Values estimated by a neural network (not first-principles results)

[ML-r2SCAN with HSE06's shift] melt-quenched amorphous Te16.1Si8.7Nb7.4O67.9 (remark: a learned potential made the glass; this method failed a lab check): predicted Tauc bandgap E_g = 3.77 eV
[ML-r2SCAN with HSE06's shift] melt-quenched amorphous Ge18.3Hf8.7Zr3.7Si2.7O66.7 (remark: a learned potential made the glass; this method failed a lab check): predicted Tauc bandgap E_g = 5.13 eV
[ML-r2SCAN with HSE06's shift] melt-quenched amorphous tin-tellurium-selenium (30 at.% Sn, 27 at.% Te and 43 at.% Se) (remark: a learned potential made the glass; this method failed a lab check): predicted Tauc bandgap E_g = 0.66 eV
[ML-r2SCAN with HSE06's shift] non-crystalline Zr/Ta/Al-doped HfO₂ (11 cation % Zr, 6 cation % Ta and 5 cation % Al) (remark: a learned potential made the glass; this method failed a lab check): predicted Tauc bandgap E_g = 5.18 eV
[ML-r2SCAN with HSE06's shift] melt-quenched amorphous arsenic-antimony-selenium (33 at.% As, 15 at.% Sb and 52 at.% Se) (remark: a learned potential made the glass; this method failed a lab check): predicted Tauc bandgap E_g = 1.37 eV
[ML-r2SCAN with HSE06's shift] amorphous Ge35Sb17Te40S8 (remark: a learned potential made the glass; this method failed a lab check): predicted Tauc bandgap E_g = 0.45 eV
[ML-r2SCAN with HSE06's shift] melt-quenched amorphous Zr21.3Hf10Ge2O66.7 (remark: a learned potential made the glass; this method failed a lab check): predicted Tauc bandgap E_g = 5.15 eV
[ML-r2SCAN with HSE06's shift] melt-quenched amorphous Ti16.8La9.4Hf8.7O65.1 (remark: a learned potential made the glass; this method failed a lab check): predicted Tauc bandgap E_g = 4.38 eV
[ML-r2SCAN with HSE06's shift] melt-quenched amorphous Sb3Se2S5 (remark: a learned potential made the glass; this method failed a lab check): predicted Tauc bandgap E_g = 1.49 eV
[ML-r2SCAN with HSE06's shift] amorphous Ge94Zr6 oxynitride with 46% N (remark: a learned potential made the glass; this method failed a lab check): predicted Tauc bandgap E_g = 3.32 eV
[ML-r2SCAN with HSE06's shift] melt-quenched amorphous indium-arsenic-antimony-selenium (20 at.% In, 22 at.% As, 27 at.% Sb and 31 at.% Se) (remark: a learned potential made the glass; this method failed a lab check): predicted Tauc bandgap E_g = 0.45 eV
[ML-r2SCAN with HSE06's shift] melt-quenched amorphous Ta21.2La14.2O45.2N19.4 (remark: a learned potential made the glass; this method failed a lab check): predicted Tauc bandgap E_g = 3.65 eV
[ML-r2SCAN with HSE06's shift] amorphous Mg33Ge32Si23Na12 oxide (remark: a learned potential made the glass; this method failed a lab check): predicted Tauc bandgap E_g = 4.67 eV
[ML-r2SCAN with HSE06's shift] melt-quenched amorphous Sc18Al16.8Si4.3O60.9 (remark: a learned potential made the glass; this method failed a lab check): predicted Tauc bandgap E_g = 5.79 eV
[ML-r2SCAN with HSE06's shift] melt-quenched amorphous germanium-silicon-antimony-tellurium (17 at.% Ge, 5 at.% Si, 8 at.% Sb and 70 at.% Te) (remark: a learned potential made the glass; this method failed a lab check): predicted Tauc bandgap E_g = 0.63 eV
[ML-r2SCAN with HSE06's shift] amorphous Sb13Ge12S75 (remark: a learned potential made the glass; this method failed a lab check): predicted Tauc bandgap E_g = 2.14 eV